Surrogate-model predictions

We ran ML-estimated r2SCAN+rVV10 on the PrPt2(100)/BaNbO3(100) interface and found that its work per unit area to separate the interface into two free surfaces is 2.3 J/m^2.

We ran ML-estimated r2SCAN+rVV10 on the ScPtSb(110)/Bi2In4S9(001) interface and found that its work per unit area to separate the interface into two free surfaces is 1.3 J/m^2.

We ran ML-estimated r2SCAN+rVV10 on the YSb(100)/hexagonal BN(0001) interface (remark: this method failed a lab check: work of separation) and found that its work per unit area to separate the interface into two free surfaces is 0.3 J/m^2.

We ran ML-estimated r2SCAN+rVV10 on the RuO2(110)/TiSe2(0001) interface and found that its work per unit area to separate the interface into two free surfaces is 0.4 J/m^2.

When the Pt3Ge(101)/BiNbO4(010) interface is calculated with ML-estimated r2SCAN+rVV10 (remark: this method failed a lab check: work of separation), the work per unit area to separate the interface into two free surfaces is 0.8 J/m^2.

When the In(110)/Rb2Se(110) interface is calculated with ML-estimated r2SCAN+rVV10 (remark: this method failed a lab check: work of separation), the work per unit area to separate the interface into two free surfaces is 0.6 J/m^2.

When the Ti(0001)/ZrSiSe(001) interface is calculated with ML-estimated r2SCAN+rVV10, the work per unit area to separate the interface into two free surfaces is 2.6 J/m^2.

We ran ML-estimated r2SCAN+rVV10 on the BP(100)/KO(010) interface and found that its work per unit area to separate the interface into two free surfaces is 0.7 J/m^2.

When the AuZn(110)/TiC(100) interface is calculated with ML-estimated r2SCAN+rVV10, the work per unit area to separate the interface into two free surfaces is 2.1 J/m^2.

We ran ML-estimated r2SCAN+rVV10 on the SrPd2(110)/K2Te(110) interface (remark: this method failed a lab check: work of separation) and found that its work per unit area to separate the interface into two free surfaces is 0.9 J/m^2.

When the Ni2B(112)–Pd(111) interface is calculated with ML-estimated r2SCAN+rVV10 (remark: this method has passed no lab check, and failed one on pairs that react), the reversible work per unit area to separate the interface into two free surfaces is 4.1 J/m^2.

We ran ML-estimated r2SCAN+rVV10 on the Al(100)/Pd(110) interface and found that its work per unit area to separate the interface into two free surfaces is 4.6 J/m^2.

When the LiCl(110)–Re(0001) interface is calculated with ML-estimated r2SCAN+rVV10 (remark: this method failed a lab check: a work of adhesion's change between two substrates), the reversible work per unit area to separate the interface into two free surfaces is 0.5 J/m^2.

When the ScAl3(100)/AlNbO4(001) interface is calculated with ML-estimated r2SCAN+rVV10 (remark: this method failed a lab check: work of separation), the work per unit area to separate the interface into two free surfaces is 0.9 J/m^2.

We ran ML-estimated r2SCAN+rVV10 on the Nb(100)/Lu(10-10) interface and found that its work per unit area to separate the interface into two free surfaces is 3.2 J/m^2.

We ran ML-estimated r2SCAN+rVV10 on the ScSi(111)/BaPdS2(010) interface (remark: this method failed a lab check: work of separation) and found that its work per unit area to separate the interface into two free surfaces is 1 J/m^2.

We ran ML-estimated r2SCAN+rVV10 on the Au(100)/Zr5Al3C(10-11) interface and found that its work per unit area to separate the interface into two free surfaces is 3.5 J/m^2.

When the polar orthorhombic hafnia-structured HfO2(110)–Ni(001) interface is calculated with ML-estimated r2SCAN+rVV10 (remark: this method failed a lab check: a work of adhesion's change between two substrates), the reversible work per unit area to separate the interface into two free surfaces is 2.2 J/m^2.

When the TiSe(10-10)/Pt3Si(110) interface is calculated with ML-estimated r2SCAN+rVV10, the work per unit area to separate the interface into two free surfaces is 2.1 J/m^2.

We ran ML-estimated r2SCAN+rVV10 on the Al(110)/HfO2(010) [Pbca] interface (remark: this method failed a lab check: work of separation) and found that its work per unit area to separate the interface into two free surfaces is 1.6 J/m^2.

When P-3m1 La2O3(0001) on P63/m Si3N4(0001) is calculated with ML-estimated r2SCAN+rVV10, the work per unit area to separate the interface into two free surfaces is 3.2 J/m^2.

We ran ML-estimated r2SCAN+rVV10 on the MnIr(110)/tetragonal YSi2(103) interface and found that its work per unit area to separate the interface into two free surfaces is 4 J/m^2.

We ran ML-estimated r2SCAN+rVV10 on Pm-3m TmTl(111) on P42/mnm GeO2(101) (remark: this method failed a lab check: work of separation) and found that its work per unit area to separate the interface into two free surfaces is 3.1 J/m^2.

We ran ML-estimated r2SCAN+rVV10 on the Tc(0001)/TiSb2(110) interface and found that its work per unit area to separate the interface into two free surfaces is 3 J/m^2.